Estimates only: a machine-learned model predicted what each named method would give, and no value below is a calculation or measurement. Some random noise has been added.

The pair binding energy (neutral charge states, negative if unbound) for SrTiO3 with an interstitial Na atom sitting right next to one Li atom in an interstitial position, according to ML-predicted HSE06, is about 0.9 eV.
The predicted pair binding energy (energy of the isolated neutral defects minus that of the neutral pair) for a complex of an adsorbed vanadium atom and Cr at a site normally held by Mo at nearest-neighbour separation in monolayer MoSe2, using ML-predicted HSE06, is 1.8 eV.
For the neutral-state binding energy for a defect pair in monolayer WS2 with Na occupying one W site next to the As-on-W substitution, the ML-predicted HSE06 value is 0.45 eV.
ML-predicted HSE06 predicts the neutral-state binding energy for W at a site normally held by Al and a single P atom replacing O on neighbouring sites in Al2O3 (R-3c) to be 2.4 eV.
Property: binding energy (separated minus paired, all defects neutral); system: one H atom in place of a host O atom and the Mo_i defect on neighbouring sites in rutile SnO2; ML-predicted HSE06 value: 1.96 eV.
Estimated pair binding energy for the 1NN complex of vanadium on the Cu sublattice with an interstitial O atom in Cu2O (remark: all defects neutral) (ML-predicted HSE06): 3.0 eV.
According to ML-predicted HSE06, the binding energy (energy released when two neutral defects form a neutral pair) for Bi on the O sublattice and the S-on-O substitution side by side in rock-salt MgO equals 0.1 eV.
The binding energy (neutral pair relative to its separate neutral parts, positive if bound) for the Br_Se substitutional defect immediately neighbouring a single Li adatom in monolayer MoSe2, according to ML-predicted HSE06, is 0.8 eV.
We report the ML-predicted HSE06 pair dissociation energy (energy needed to split the neutral pair into isolated neutral defects) for the first-neighbour pair formed by substitutional Li on the Al site and interstitial Cl in Al2O3 (C2/m) as 4.20 eV.
For the pairing energy (isolated neutral defects minus neutral pair, positive if bound) for a complex of a single Pt atom replacing Te and a single Be atom replacing Te at nearest-neighbour separation in monolayer MoTe2, the ML-predicted HSE06 value is about 0.60 eV.
The ML-predicted HSE06 number for the complex binding energy (sum of the two neutral formation energies minus that of the neutral pair) of substitutional H on the O site as a nearest neighbour of Na occupying one Y site in Y2O3 is about 2.6 eV.
